Task: estimate the ML-r²SCAN result for CuCs2GaTe4 (space group P-1) (at 300 K).
Answer: 50% quantile of the κ_L-weighted phonon frequency distribution 18.7 1/cm

Q: What does ML-r²SCAN give for rhombohedral Sn4Ge2H9F3 (space group R32) (300 K)?
A: The 50% quantile of the κ_L-weighted phonon frequency distribution is 26.2 1/cm.

Task: estimate the ML-r2SCAN+U result for orthorhombic PtTe2O5 (space group Pbcn) (300 K).
Answer: 50% quantile of the κ_L-weighted phonon frequency distribution 38.7 1/cm

Q: What does ML-r²SCAN give for hexagonal Be3ZnRbF9 (space group P-6c2) (300 K)?
A: The 50% quantile of the κ_L-weighted phonon frequency distribution is 47.9 1/cm.